Neural-network predictions for materials that may not exist (not simulated directly)

With ML-r2SCAN+rVV10, we obtain for the cesium silver uranium selenide Cs2Ag2USe4 in C2/m a hole mass of 1.79 m_e.
Calculations on Br9 Cl3 N4 Pr2 Y6 in Ibam with ML-r²SCAN yield a hole mass of 2.99 m_e.
Calculations on Ge2 P2 Zn1 in P-4m2 with ML-r2SCAN+rVV10 yield a hole mass of 0.33 m_e.
Calculations on GaP3H6C7N in Cmcm with ML-r2SCAN+rVV10 yield a hole mass of 1.96 m_e.